However they are worded, all statements below give machine-learned estimates of the named method's results, not calculations or measurements. Some random noise has been added.

Q: What is the ML-estimated r²SCAN+rVV10 work of adhesion (energy per area to part the interface into relaxed surfaces, leaving the impurity where the energy is lower) for a layer of Au(111) on a substrate of O-terminated PdCoO2(0001) with a sheet density of 1.3e15 sulfur atoms per cm² sandwiched between them (remark: this method has passed no lab check, and failed one on pairs that react)? A: 0.51 J/m2.
Here the E_bind (neutral defects, energy cost of separating the pair) for a Cd_Ge-Au_Si pair in zinc-blende Si0.5Ge0.5 (ordered alloy) is given by ML-estimated HSE06 as 1.13 eV.
For reference, the ML-estimated r2SCAN interfacial segregation energy for the Pt5Ga3/SiGe(110) heterointerface hosting a single fluorine interstitial (remark: an idealized interface) is about -0.37 eV.
Within the ML-estimated r2SCAN approximation, the segregation energy (minimum dopant energy over interface sites minus its energy within the semiconductor) for an interface between Nb (bcc) and Si(100) containing a substitutional aluminum atom (remark: an idealized interface) takes the value -0.9 eV.
Q: What is the ML-estimated HSE06 complex binding energy for neutral defects (energy released on pairing) for oxygen incorporated on the fluorine sublattice complexed with zirconium incorporated on the calcium sublattice in cubic CaF$_{2}$ (Fm$\bar{3}$m, No. 225)? A: about 6.9 eV.
With the ML-estimated HSE06 functional, the binding energy (positive = bound) for neutral defects for cadmium on the silicon site adjacent to interstitial oxygen in zinc blende SiGe (modeled as an ordered alloy) works out to about 0.51 eV.
Going by ML-estimated r2SCAN, the impurity-modified work of separation for the Ru(0001)/MgO(110) interface with 2/3 ML of nitrogen (remark: not checked against measurements) should be 0.87 J/m2.
The ML-estimated r2SCAN interfacial dopant segregation energy for zinc on a host lattice site at the junction of Ti5Si3 and Ge(100) (remark: an idealized interface) is -1.0 eV.
Question: For one antimony atom in place of a host Si atom at the plane of contact between ErBi and Si(110) (remark: an idealized interface), what is the segregation energy (best interface site versus semiconductor bulk, negative values favour pile-up) in ML-estimated r2SCAN? Answer: about -1.5 eV.
